Predictions of a model fitted to DFT (not calculations)

When the (0001) surface of Mg6Ag5Ge2Bi2Ir (P3m1) is calculated with ML-r²SCAN+rVV10, the surface energy σ is 0.81 J m-2.
We ran ML-DFT-r2SCAN on Tl2Ca3Te7 (P21/m) and found that its m_h* is 0.57 m0.
We ran ML-DFT-r2SCAN on Ta26.7Mg6.7O53.3N13.3 glass (remark: a learned potential made the glass) and found that its energy of formation is -2.46 eV per atom.
When Li9HfSnP3O16 (C2/c, #15) is calculated with ML-DFT-r2SCAN, the ion-clamped dielectric constant is 2.83.
When Pt vacancy migration in PtGeO4 (C2/m, #12) (ion charge: 2, path: the easiest) is calculated with ML-r²SCAN on a learned potential's paths, the E_mig is 2.32 eV.
We ran ML-r²SCAN+rVV10 on bilayer AgCSO3F3 (remark: this method failed a lab check) and found that its energy per unit area required to separate the layers is 0.147 J m-2.
When CaGa4Sb2O12 (I4/m, #87) is calculated with ML-DFT-HSE06, the estimated bandgap is 4.21 eV.
When the (123) face of Y3IrTe2 (Immm, #71) is calculated with ML-DFT-r2SCAN, the work function φ is 3.34 eV.
We ran ML-DFT-r2SCAN on amorphous SiO2/HfO2 with a mixed-oxide dipole layer (75% Y, 25% Mg) (remark: a learned potential made the glass; this method failed a lab check; the HfO2 is largely crystalline) and found that its threshold voltage shift is -0.390 V.
We ran ML-DFT-r2SCAN on a crystalline Sc3Zr gate on a-HfO2 (remark: a learned potential made the glass; this method failed a lab check) and found that its effective work function is 3.43 eV.
We ran ML-DFT-HSE06 on LaMo2SbO9 (C2/c, #15) and found that its estimated bandgap is 4.37 eV.
We ran ML-DFT-HSE06 on BaGdCl5 (C2/c, #15) and found that its estimated bandgap is 5.39 eV.